Predictions of a model fitted to DFT (not first-principles results)

[ML-r²SCAN] tetragonal Co₅Ir₄Cr [P4/mmm, tetragonal]: absorption cross section per unit volume of a small sphere in water from 400 to 700 nm = 9.6 μm²/μm³
[ML-GGA-PBEsol] Mg2CuGa [P21/m]: magnetic moment = 0.000 μ_B/atom
[ML-r²SCAN] Ti2HfN3 [I4/mmm]: magnetic moment = 0.000 μ_B/atom
[ML-r2SCAN+U shifted to the HSE06 gap] orthorhombic CoFeO₃ [Pnma, orthorhombic]: estimated absorption onset relative to the band gap = 0.118 eV
[ML-HSE] triclinic SrSbSe₂F [P-1, triclinic]: estimated Eg (direct) = 1.70 eV
[ML-r²SCAN] orthorhombic Sc₂WO₆ [P2₁2₁2₁, orthorhombic], V_Sc⁰, Sc-rich chemical potentials: formation energy of the unrelaxed defect = 15.5 eV
[ML-r2SCAN+rVV10 shifted to the HSE06 gap] BPH5 [P1]: linear absorption coefficient (direct transitions, 589 nm) = 0.0 per μm
[ML-r²SCAN] tetragonal MgRh₄Zn₂Ge [P4/mmm, tetragonal]: lightness (L*) = 76.8